Estimates for ideal, clean interfaces

## P63/mmc Ti3AlC2(0001) on I-42m Cu2CdGeTe4(103)
ML-predicted r2SCAN+rVV10 results
remark: this method failed a lab check: work of separation
work of separation: 3.13 J/m²

## cubic SnF3(100) on an orthorhombic OsP2(101) substrate
ML-predicted r2SCAN+rVV10 results
work of separation: 0.68 J/m²